Estimates for ideal, clean interfaces

the K2Se(111)/TiO2(101) (P42/mnm) interface was studied in surrogate r2SCAN+rVV10, where its work of separation equals 0.35 J m-2.
Fm-3m ZrN(100) on P63/mmc WS2(0001) was studied in surrogate r2SCAN+rVV10 (remark: this method failed a lab check: work of separation), where its work of separation equals 0.95 J m-2.
the KHoS2(0001)/RuSb2(101) interface was studied in surrogate r2SCAN+rVV10, where its work of separation equals 0.34 J m-2.
Within surrogate r2SCAN+rVV10, Fd-3m LaPt2(111) on Fm-3m Al(100) is found to have a work of separation of 2.83 J m-2.
Within surrogate r2SCAN+rVV10, the Cu3Al(001)/Ti2AlN(0001) interface is found to have a work of separation of 4.28 J m-2.
Within surrogate r2SCAN+rVV10, the SiO2(101) (α-cristobalite type)–Ca(111) interface (remark: this method failed a lab check: a work of adhesion's change between two substrates) is found to have a work of separation of 0.76 J m-2.
Within surrogate r2SCAN+rVV10, the WC(10-11)/CrB(021) interface is found to have a work of separation of 6.04 J m-2.
Within surrogate r2SCAN+rVV10, the TiIr3(110)/Zn2V2O7(021) interface (remark: this method failed a lab check: work of separation) is found to have a work of separation of 2.35 J m-2.
Within surrogate r2SCAN+rVV10, the Bi2MoO6(110)/MgAs4(100) interface is found to have a work of separation of 0.85 J m-2.
the Ni2Si(001)/cubic La(111) interface was studied in surrogate r2SCAN+rVV10, where its work of separation equals 3.32 J m-2.
the PrMg(111)/Pd(111) interface was studied in surrogate r2SCAN+rVV10, where its work of separation equals 3.95 J m-2.
the Si3Ge(110) [diamond structure (100)]/Ba3As2O8(01-12) interface was studied in surrogate r2SCAN+rVV10, where its work of separation equals 1.32 J m-2.
Pm-3m YbIn(110) on R-3c NaNO3(10-11) was studied in surrogate r2SCAN+rVV10 (remark: this method failed a lab check: work of separation), where its work of separation equals 1.19 J m-2.
Pm-3m Ba3SnO(111) on Cmcm FeAl6(001) was studied in surrogate r2SCAN+rVV10, where its work of separation equals 1.7 J m-2.
the YCu5(0001)/SrPd2(111) interface was studied in surrogate r2SCAN+rVV10, where its work of separation equals 2.35 J m-2.
Within surrogate r2SCAN+rVV10, the Si3Ge(112) [diamond structure (110)]/GdScO3(001) interface is found to have a work of separation of 2.03 J m-2.
Pnma CaZrO3(001) on R-3m Ba3Nb2O8(01-12) was studied in surrogate r2SCAN+rVV10, where its work of separation equals 1.31 J m-2.
the FeNi3(100)/Cu(110) interface was studied in surrogate r2SCAN+rVV10, where its work of separation equals 4.08 J m-2.
Within surrogate r2SCAN+rVV10, I4/mmm TaNi2(001) on P21/m Pt6Si5(001) is found to have a work of separation of 4.28 J m-2.
the ScSi(010)/CaH2(001) interface was studied in surrogate r2SCAN+rVV10 (remark: this method failed a lab check: work of separation), where its work of separation equals 1.18 J m-2.
Within surrogate r2SCAN+rVV10, the TbZn(100)/LuIr2(110) interface is found to have a work of separation of 4.31 J m-2.
Within surrogate r2SCAN+rVV10, Pm-3m Fe4N(100) on Pm-3m TmAu(100) is found to have a work of separation of 3.19 J m-2.
Within surrogate r2SCAN+rVV10, the β-YF3-type YF3(111)–Ca(001) interface (remark: this method failed a lab check: a work of adhesion's change between two substrates) is found to have a work of separation of 1.01 J m-2.
Within surrogate r2SCAN+rVV10, the K3Sb(0001)/HfS2(0001) interface is found to have a work of separation of 0.54 J m-2.
Within surrogate r2SCAN+rVV10, the LiI(110)/SrCl2(110) interface is found to have a work of separation of 0.35 J m-2.
Within surrogate r2SCAN+rVV10, P42/nmc Nb4O5(201) on I4/mmm Bi2O2Te(112) (remark: this method failed a lab check: work of separation) is found to have a work of separation of 1.08 J m-2.
Pm-3m TiRu(100) on P-3m1 BaMg2As2(0001) was studied in surrogate r2SCAN+rVV10 (remark: this method failed a lab check: work of separation), where its work of separation equals 2.33 J m-2.
Within surrogate r2SCAN+rVV10, the Ni(110)/NiAs(10-11) interface is found to have a work of separation of 3.86 J m-2.
the Ni3B(001)/MgF2(110) interface was studied in surrogate r2SCAN+rVV10 (remark: this method failed a lab check: work of separation), where its work of separation equals 0.77 J m-2.
Within surrogate r2SCAN+rVV10, the Sb2Se3(101)/Mg3NF3(100) interface is found to have a work of separation of 0.37 J m-2.
the Li-terminated γ-LiAlO2-type LiAlO2(101)–Rh(001) interface was studied in surrogate r2SCAN+rVV10 (remark: this method failed a lab check: a work of adhesion's change between two substrates), where its work of separation equals 0.98 J m-2.
Within surrogate r2SCAN+rVV10, the Os(10-11)/TlI(010) interface (remark: this method failed a lab check: work of separation) is found to have a work of separation of 1.12 J m-2.